Estimates for ideal, clean interfaces

- indium(101)/molybdenum trioxide (100) interface: estimated r2SCAN+rVV10 (remark: this method failed a lab check: a work of adhesion's change between two substrates) W_sep 0.78 J/m²
- Pb(001) on NbN(110) (rock salt structure): estimated r2SCAN+rVV10 (remark: this method has passed no lab check, and failed one on pairs that react) W_sep 1.59 J/m²
- Pm-3m ScPd3(110) on Cmcm Pd3Te2(010): estimated r2SCAN+rVV10 W_sep 2.76 J/m²
- zirconium(0001)/4H-structured silicon carbide (11−20) interface: estimated r2SCAN+rVV10 (remark: this method failed its lab check) W_sep 4.15 J/m²